Learned estimates of DFT results for real and hypothetical materials.

We ran ML-r²SCAN shifted to the HSE06 gap on MgGa4Te7 (C2/c) and found that its birefringence value (Δn) at λ = 589 nm is 0.25.